Properties predicted by machine learning for possibly hypothetical materials:

ML-DFT-r2SCAN gives Be3P2 (Ia-3) a polaron-renormalized hole effective mass of 0.5 m0. ML-r2SCAN+rVV10 and r2SCAN gives Al3Si4Sb3 (Pca21) a polaron-renormalized hole effective mass of 0.36 m0. ML-DFT-r2SCAN gives SrBeIn2Se5 (Pna2_1) a polaron-renormalized hole effective mass of 1.6 m0. ML-DFT-r2SCAN gives Li3PSe4 (Pmn21) a polaron-renormalized hole effective mass of 1.7 m0. ML-r2SCAN+rVV10 and r2SCAN predicts that NaMgN (P4/nmm) has a polaron-renormalized hole effective mass of 4 m0. ML-DFT-r2SCAN predicts that Ni4GeO6 (C2/m) has a polaron-renormalized hole effective mass of 5 m0. ML-DFT-r2SCAN gives SrTl2O4 (I41/a) a polaron-renormalized hole effective mass of 9 m0. ML-r2SCAN+rVV10 and r2SCAN predicts that Na2AgP (Cmcm) has a polaron-renormalized hole effective mass of 0.7 m0. ML-r2SCAN+rVV10 and r2SCAN gives ordered LaAl0.5Ga1.5Cu3S6 (I-42m) a polaron-renormalized hole effective mass of 1.2 m0. ML-r2SCAN+rVV10 and r2SCAN gives As2P9 (C2/c) a polaron-renormalized hole effective mass of 0.8 m0. ML-r2SCAN+rVV10 and r2SCAN gives ordered FeAs1.5P0.5 (Pm) a polaron-renormalized hole effective mass of 1.3 m0. ML-r2SCAN+rVV10 and r2SCAN gives K27SrFe6Ag2S23 (P2_1) a polaron-renormalized hole effective mass of 11 m0.